Estimates, from a fitted model

# ML-estimated highest phonon frequency [cm⁻¹]
Mn0.7Co0.3P2O4 is 1100
CuIS2 is 390
CsLi2N [No. 82] is 630
Cd0.1Zn0.9Se is 230
AgCs2F6Y is 480
Ba2CrMgO6 is 770
Cr2MgSe4 is 310
SrSn4As9 is 230